| Formula | Space group | Functional | Result |
|---|---|---|---|
| BSiO | P-3m1 | ML-r2SCAN meta-GGA | hole effective mass mp* 0.5 mₑ |
| RbI(100)/Ca2Si(001) junction | - | ML-r2SCAN+rVV10 with HSE06 band edges | valence band offset Ev(RbI) − Ev(Ca2Si) -4.1 eV |